Surrogate-model predictions

diamond cubic Si, Ba on Si's site next to Zn on Si's site by ML-predicted HSE06 (remark: shallow levels aren't counted) → depth of the 0/-1 level below the CBM 0.23 eV
wurtzite AlN, Mn on Al's site next to Ta on Al's site by ML-HSE06 (remark: shallow levels aren't counted) → E_C − ε(-1/-2) 0.05 eV
cubic Y2O3 [Ia-3], first-neighbour pair formed by an interstitial O atom and a single K atom replacing Y by surrogate HSE06 (remark: shallow levels aren't counted) → transition level below conduction band (0/-1) 4.08 eV
wurtzite ZnO [P63mc], substitutional As on the O site with the In_Zn substitutional defect as its nearest neighbour by ML-estimated HSE06 (remark: shallow levels aren't counted) → CBM-referenced depth of ε(+2/+1) 2.15 eV